1. SnZnSe3 [P222_1, no. 17]: ML-r²SCAN+rVV10 predicted energy gap 1.09 eV